Estimated by a model fitted to DFT

Fm-3m Au(111) on Pmmn Cu3Al(100) / ML-estimated r2SCAN+rVV10 / W_sep: 2.85 J/m^2
cubic Y2C3 (100) on a cubic Co2FeGa (100) substrate / ML-estimated r2SCAN+rVV10 / W_sep: 2.82 J/m^2
orthorhombic Zn2PN3 (100) on an orthorhombic SrCaSi (001) substrate / ML-estimated r2SCAN+rVV10 / W_sep: 1.46 J/m^2
orthorhombic PtGe2 (110) on a cubic BaNbO3 (100) substrate / ML-estimated r2SCAN+rVV10 / W_sep: 1.28 J/m^2
cubic ScSb (100) on an orthorhombic SrHfO3 (010) substrate / ML-estimated r2SCAN+rVV10 (remark: this method failed a lab check: work of separation) / W_sep: 1.42 J/m^2
P63/mmc Ti(0001) on Pnma Ru4Si3(001) / ML-estimated r2SCAN+rVV10 / W_sep: 5.2 J/m^2
tetragonal Nb3B2 (100) on an orthorhombic LaLuO3 (001) substrate / ML-estimated r2SCAN+rVV10 (remark: this method failed a lab check: work of separation) / W_sep: 2.11 J/m^2
monoclinic MoO2 (010) on a tetragonal In (101) substrate / ML-estimated r2SCAN+rVV10 / W_sep: 0.71 J/m^2
rhombohedral CdCl2 (0001) on a monoclinic Lu2Si2O7 (110) substrate / ML-estimated r2SCAN+rVV10 / W_sep: 0.35 J/m^2
P4/nmm InBi(001) on P4/nmm Ta2Se(001) / ML-estimated r2SCAN+rVV10 / W_sep: 0.43 J/m^2
orthorhombic ZrTe5 (010) on a hexagonal Ti2AlC (0001) substrate / ML-estimated r2SCAN+rVV10 / W_sep: 2.39 J/m^2
C2/m TaSb2(10-1) on Im-3m Fe(110) / ML-estimated r2SCAN+rVV10 / W_sep: 2.52 J/m^2